Machine-learning estimates for materials that may not exist.

ML-r2SCAN meta-GGA run on trigonal Ca3HfSn2N6 in No. 164 finished: zone-center wavenumber νLO of the highest longitudinal mode = 660 cm⁻¹
ML-r2SCAN meta-GGA run on La2MnIr3 in P63/mmc finished: DOS at EF with SOC = 0.579 per eV per atom
ML-r2SCAN meta-GGA run on tetragonal MgPt2Al9 in No. 141 finished: reflectivity at 650 nm = 68.9 %
ML-r2SCAN meta-GGA run on rhombohedral Sc4Au3In in No. 166 finished: minimum plasma frequency = 3.90 eV
ML-r2SCAN+rVV10 run on monoclinic TeS in No. 12 finished: ZPVE = 28.4 meV per atom
ML-r2SCAN meta-GGA run on Sr3Pt4Al4 in Immm finished: ε2^inter(1.5 eV) = 19.9
ML-HSE06 hybrid DFT run on NdPS in Pnma, F on S's site (remark: further charges may be stable; 4f levels left out) finished: (0/+) CTL below the CBM = 0.02 eV
ML-r2SCAN meta-GGA run on monoclinic ordered Y3PTe0.5Se1.5 in No. 12 finished: longitudinal speed of sound = 5.17 km s⁻¹
ML-r2SCAN meta-GGA run on tetragonal Ca8Zn15Ga14Sn in No. 99 finished: N(EF) = 0.316 per eV per atom
ML-r2SCAN+rVV10 run on triclinic C9H12BIO5 in No. 2 finished: modulus of elasticity = 15.4 GPa
ML-r2SCAN+rVV10 run on hexagonal YRbSeS in No. 187 finished: longitudinal speed of sound = 4.47 km s⁻¹
ML-r2SCAN+rVV10 run on monoclinic Tl4O3 in No. 11 finished: universal anisotropy = 1.25
ML-r2SCAN meta-GGA run on rhombohedral ScB (scandium monoboride) in No. 166, (01-12) facet finished: mean of the two principal surface stresses (tension positive) = 1.28 N/m
ML-r2SCAN meta-GGA run on monoclinic MgSn4Sb3Mo4 in No. 5 finished: unscreened Drude plasma energy = 1.79 eV
ML-r2SCAN with HSE06 band edges run on PtSi on Ge(111) (remark: this method failed a lab check) finished: hole barrier height = -0.05 eV
ML-r2SCAN+rVV10 run on triclinic N9H9Br3 in No. 2 finished: universal anisotropy = 3.4
ML-r2SCAN meta-GGA run on monoclinic MnRhAs4 in No. 10 finished: elastic stiffness C13 = 54 GPa
ML-r2SCAN+rVV10 run on BeO(11−20) covered by Cr(110) (remark: this method failed a lab check) finished: wetting angle = 131 degrees
ML-r2SCAN with HSE06's shift run on a-B2O3-SiO2 (molar ratio 60:40) (remark: a learned potential made the glass; this method failed a lab check) finished: optical constant n at 633 nm = 1.465
ML-r2SCAN meta-GGA run on cubic Sr2LaSbO6 in No. 225 finished: cohesive energy with SOC = 5.50 eV per atom
ML-r2SCAN+rVV10 shifted to the HSE06 gap run on tetragonal Cs2ScBr5 in No. 123 finished: real refractive index (589 nm) = 1.81
ML-r2SCAN meta-GGA run on orthorhombic YCrCuAl5 in No. 44 finished: daylight transmittance of a 10 nm film = 16.4 %
ML-r2SCAN+rVV10 run on CdS(10-10) (P63mc) on a MgNb2O6(010) (Pbcn) substrate finished: interface dipole (ID) = 0.12 eV
ML-r2SCAN + spin-orbit coupling run on orthorhombic Mg4Tl5Po6Bi5 in No. 59 finished: spin-splitting energy ΔE (VB) = 0.00 meV